Formula	Method	Remark	Hole barrier from the first layer into the second layer [eV]
Ge0.34375Si0.65625/Ge interface, (110) orientation, at the in-plane lattice constant of Ge	ML-HSE06 + SOC	this method failed a lab check	-0.39
In0.25Al0.1875Ga0.5625N/In0.0625Al0.8125Ga0.125N on AlN(0001)	ML-HSE06 + SOC	this method failed a lab check	0.78
Ga0.8125Al0.1875N/In0.125Al0.375Ga0.5N interface, (10−10) orientation, at the in-plane lattice constant of InN	ML-HSE06 + SOC	this method failed a lab check	0.08
Cd0.4375Mg0.5625Se/InP on InP(001)	ML-HSE06 + SOC	this method failed a lab check	-0.80
In0.3125Ga0.6875As0.75Sb0.25/In0.25Al0.75As0.25P0.75 interface, (001) orientation, at the in-plane lattice constant of InP	ML-HSE06 + SOC	this method failed a lab check	0.76
CdTe/Cd0.875Mg0.125Te on MgTe(001)	ML-HSE06 + SOC	this method failed a lab check	0.08
CdS0.6875Te0.3125/Hg0.6875Cd0.1875Mg0.125S0.875Se0.125 on Zn0.5Cd0.5Se(001)	ML-HSE06 + SOC	this method failed a lab check	0.44
Al0.125Ga0.875As0.75Sb0.25/InAs on CdTe(001)	ML-HSE06 + SOC	this method failed a lab check	0.34
MgS/Zn0.5625Mg0.4375S0.625Te0.375 interface, (110) orientation, at the in-plane lattice constant of Si	ML-HSE06 + SOC	this method failed a lab check	-2.03
ZnS0.125Te0.875/InP on InAs(001)	ML-HSE06 + SOC	this method failed a lab check	0.17
Ge0.625Si0.375/Sn0.0625Ge0.9375 interface, (001) orientation, at the in-plane lattice constant of Si0.34375Ge0.625Sn0.03125	ML-HSE06 + SOC	this method failed a lab check	-0.46
Al0.4375In0.5625P/In0.25Al0.75As0.5Sb0.5 interface, (001) orientation, at the in-plane lattice constant of InP	ML-HSE06 + SOC	this method failed a lab check	-0.71
GaAs/Hg0.6875Mg0.3125S0.25Se0.75 on InP(001)	ML-HSE06 + SOC	this method failed a lab check	0.67
Al0.5625In0.4375As/Al0.75In0.25As interface, (110) orientation, at the in-plane lattice constant of GaSb	ML-HSE06 + SOC	this method failed a lab check	0.01
Al0.1875In0.8125As/AlSb0.6875As0.3125 interface, (110) orientation, at the in-plane lattice constant of Zn0.5625Mg0.4375Te	ML-HSE06 + SOC	this method failed a lab check	-0.15
In0.5625Al0.125Ga0.3125P/Hg0.3125Mg0.6875S on GaAs(001)	ML-HSE06 + SOC	this method failed a lab check	1.08